Surrogate-model predictions

Within ML-estimated HSE, a Fe atom occupying an Al lattice site next to a Mg atom occupying an Al lattice site in alpha-Al₂O₃ (R-3c) (remark: shallow levels aren't counted) is found to have a transition level above valence band (-1/-2) of 4.77 eV.
Within surrogate HSE, a Re atom occupying a Si lattice site next to an O monovacancy in low quartz (SiO₂) is found to have a binding energy (positive if they attract) (Re_Si(+2) + v_O(+2) → Re_Si–v_O(+4)) of -1.83 eV.
A Cd atom occupying a Hf lattice site next to an interstitial H atom in ferroelectric orthorhombic HfO₂ was studied in ML-HSE, where its binding energy (positive if they attract) (Cd_Hf(-1) + H_i(+1) → Cd_Hf–H_i(0)) equals 0.59 eV.
The In–vacancy pair moving on the Si sublattice in 4H-SiC (charge state -1) was studied in ML-predicted r²SCAN, where its migration barrier equals 4.91 eV.